These calculated values have been blurred a little, so none is exact

crystal  space group  system  method  remark  result
zinc-blende SiC  -  C on Si's site next to N on C's site  approximate HSE06  -  ε(+1/0) referenced to the valence band edge 1.79 eV
β-Ga2O3  C2/m  single O vacancy as a nearest neighbour of the C_O substitutional defect  approximate HSE06  C_O–v_O(+6) may not be converged; the host may rearrange around C_O–v_O(+4); the host may rearrange around C_O–v_O(+6)  transition level above valence band (+6/+4) 1.82 eV
monoclinic HfO2  -  S on the O site paired with a Li_i interstitial  approximate HSE06  some electrons of S_O–Li_i(0) may be the host's own; a level of S_O–Li_i may be missing  ε(+1/0) above the valence band maximum 5.5 eV
wurtzite GaN  P63mc  substitutional Mn on the Ga sublattice next to a V_Ga vacancy  approximate HSE06  -  ε(0/-1) referenced to the valence band edge 1.82 eV
Hf0.5Zr0.5O2 in hafnia's polar orthorhombic form, with Hf and Zr in alternate (001) planes  -  V_Hf-H_i complex  approximate HSE06  v_Hf–H_i(-5) may not be converged  -3/-5 level relative to the VBM 4.65 eV